Predictions of a model fitted to DFT

Within ML-r²SCAN, quasi-harmonic to first order, hexagonal Cd4MgTh [P63/m, hexagonal] is found to have an α_V/3 at 300 K (r2SCAN) of 18.3 10⁻⁶/K. Within ML-DFT-r2SCAN, Mn3Pt [Pm-3m] is found to have a direction-averaged coefficient of linear thermal expansion (CLTE) at 300 K of 12.8 10⁻⁶/K. Within ML-r²SCAN, quasi-harmonic to first order, hexagonal Ni5La [P6/mmm, hexagonal] is found to have an α_V/3 at 300 K (r2SCAN) of 11.2 10⁻⁶/K. Within ML-DFT-r2SCAN, monoclinic In8C [P21/c, monoclinic] is found to have a direction-averaged coefficient of linear thermal expansion (CLTE) at 300 K of 19.9 10⁻⁶/K. monoclinic ordered AlAs0.5P0.5 [C2, monoclinic] was studied in ML-DFT-r2SCAN, where its direction-averaged coefficient of linear thermal expansion (CLTE) at 300 K equals 4.0 10⁻⁶/K. FePt2Ge3 [Pnma] was studied in ML-r²SCAN, quasi-harmonic to first order, where its α_V/3 at 300 K (r2SCAN) equals 10.9 10⁻⁶/K. Within ML-r²SCAN, quasi-harmonic to first order, cubic Zn11Sm [Pm-3m, cubic] is found to have an α_V/3 at 300 K (r2SCAN) of 17.7 10⁻⁶/K. orthorhombic MoTiAs2 [F222, orthorhombic] was studied in ML-r²SCAN+rVV10, quasi-harmonic to first order, where its α_V/3 at 300 K (r2SCAN) equals 7.6 10⁻⁶/K.